# Approximate values from a learned model (not simulated directly)

ML-r2SCAN+rVV10 with HSE06 band edges run on Sr(111) deposited on LiTaO3(11−20) (lithium niobate type) finished: electron Schottky barrier = 0.53 eV
ML-HSE06 + spin-orbit coupling run on Si0.53125Ge0.46875/Si0.71875Ge0.28125 on Si0.65625Ge0.34375(001) (remark: this method failed a lab check) finished: CBO (Si0.71875Ge0.28125 relative to Si0.53125Ge0.46875) = -0.14 eV
ML-r2SCAN+rVV10 run on Rh(111) deposited on LaAlO3(10−14) (rhombohedral perovskite type) (remark: this method failed a lab check) finished: interface separation energy = 1.49 J/m^2
ML-DFT-r2SCAN run on melt-quenched amorphous BPN (atomic ratio B:P:N = 8:89:3) (remark: a learned potential made the glass) finished: formation energy = -0.04 eV atom⁻¹
ML-r2SCAN+rVV10 run on melt-quenched amorphous Sn20.9Zr10.1In1.7Ga1O66.2 (remark: a learned potential made the glass) finished: Young's modulus = 129 GPa
ML-DFT-HSE06 run on Li2Ni31O32 (R-3m, #166) finished: electronic part of the relative permittivity (εel) = 4.93
ML-HSE06 + spin-orbit coupling run on Ga0.875In0.125Sb/Ga0.4375In0.5625As interface, strained to AlP0.25Sb0.75 (001) (remark: this method failed a lab check) finished: VBO (In0.125Ga0.875Sb relative to In0.5625Ga0.4375As) = 0.71 eV
ML-r2SCAN+rVV10 with HSE06 band edges run on Ag(111) on YF3(001) (β-YF3 structure) finished: electron Schottky barrier = 4.49 eV
ML-r2SCAN+rVV10 run on MoP(10-11) covered by ScAl3(110) (remark: this method failed a lab check) finished: work of separation per unit area = 3.14 J/m^2
ML-r2SCAN with HSE06 band edges run on Zr2Co in contact with Si(111) (remark: this method failed a lab check) finished: electron Schottky barrier = 0.32 eV
ML-DFT-r2SCAN run on Mg3ZnInGa7Se16 (P-4), (001) surface finished: γ_surf = 0.60 J/m^2
ML-DFT-r2SCAN run on La6Sc3Mn3B2S21 (P4/mmm, #123) finished: static k value = 19.9
ML-RPBE run on (110) ordered Sr0.75Ba0.25O surface (Pm-3m, #221) finished: DFT-RPBE adsorption energy E_ads of H = 0.36 eV
ML-DFT-r2SCAN run on (110) CoCsSe2 surface (I-42d, #122) finished: ionization potential = 4.10 eV
ML-DFT-HSE06 run on RbEuAsS3 (P21/c, #14) finished: electronic part of the relative permittivity (εel) = 4.53
ML-r2SCAN+rVV10 with HSE06 band edges run on AgHgGaTe3 (Cm, #8), Ag monovacancy, growth conditions most conducive to defect formation (remark: further charges may be stable) finished: midgap formation energy = 0.09 eV
ML-DFT-r2SCAN run on Ti3Ni deposited on amorphous SiO2 (remark: a learned potential made the glass; this method failed a lab check) finished: Φm,eff = 3.74 eV
ML-DFT-r2SCAN run on RbInH2 (Pnma, #62) (remark: without LO-TO splitting) finished: highest phonon wavenumber at q = 0 (without LO–TO splitting) = 1559 1/cm
ML-DFT-r2SCAN run on Zn2Sr3 (R-3c, #167) finished: shear modulus = 10.5 GPa
ML-r2SCAN+rVV10 run on (100) GaSiBi2 surface (I-42d, #122) finished: γ_surf = 0.50 J/m^2
ML-DFT-r2SCAN run on (310) Nb4ZnSi surface (P4/mcc, #124) finished: γ_surf = 2.51 J/m^2
ML-DFT-r2SCAN run on Na3LaNb4O12F2 (R-3m, #166) finished: estimated band gap = 2.99 eV
ML-DFT-r2SCAN run on BaZnGa4C3O10 (Cmc21) finished: static k value = 8.3
ML-r2SCAN+rVV10 run on Sr5Sn2Sb6 (Pbam, #55) finished: mh = 0.38 mₑ